| formula | space group | system | functional | remark | result |
|---|---|---|---|---|---|
| C2/c Bi2Ti4O11(100) on Fm-3m KBr(100) | - | - | ML-r2SCAN+rVV10 | this method failed a lab check | separation work 0.32 J m-2 |
| Ge0.41Al0.36B0.23O1.705 glass | - | - | ML-r2SCAN+rVV10 | a learned potential made the glass | modulus of elasticity 71 GPa |
| tetragonal Zn2Ca5Sb | I4/mcm, tetragonal | interchange of one Sb atom and one Zn atom, charge: 0 | ML-r²SCAN | - | site-exchange energy for two neighboring atoms 0.83 eV |
| monoclinic In5ScS4 | C2/m, monoclinic | - | ML-r2SCAN, quasi-harmonic to first order | - | mean linear thermal expansion coefficient at room temperature from r2SCAN 21.6 ppm/°C |
| orthorhombic NaMgF3 (010) with a cubic BaF2 (111) overlayer | - | - | ML-r2SCAN+rVV10 with HSE06 band edges | - | valence band offset Ev(BaF2) − Ev(NaMgF3) 0.03 eV |
| Zr0.56Ga0.17Si0.14Y0.13O1.85 glass | - | - | ML-r2SCAN+rVV10 | a learned potential made the glass | per-atom formation energy -3.35 eV per atom |
| triclinic Sc4Ge3O12 | P-1, triclinic | - | ML-r²SCAN | - | high-frequency relative permittivity 4.27 |
| orthorhombic Sr3TeO4I2 | Amm2, orthorhombic | - | ML-r²SCAN | - | shear elastic modulus 18.5 GPa |